Estimated by a model fitted to DFT

Calculations on a B dopant on a Ge site adjacent to a N dopant on a Si site in zinc-blende Si0.5Ge0.5 (#216) (an ordered alloy) with surrogate HSE06 yield a binding energy of the complex ((B_Ge–N_Si)⁰ from B_Ge⁻¹ + N_Si⁺¹, energy cost of separating the pair) of 0.17 eV.
With ML-HSE06, we obtain for a Mo dopant on a Sr site adjacent to a Zn dopant on a Sr site in tetragonal STO (remark: shallow levels aren't counted) a trap level E_t − E_v (+5/+4) of 0.15 eV.
With estimated HSE06, we obtain for an I dopant on a C site adjacent to O in an interstitial position in 4H-silicon carbide (remark: shallow levels aren't counted) a trap level E_t − E_v (+3/+1) of 0.82 eV.
Calculations on Al on B's site next to O on N's site in h-BN (P63/mmc) with ML-HSE06 yield a binding energy of the complex ((Al_B–O_N)⁻¹ from Al_B⁻¹ + O_N⁰, energy cost of separating the pair) of 3.68 eV.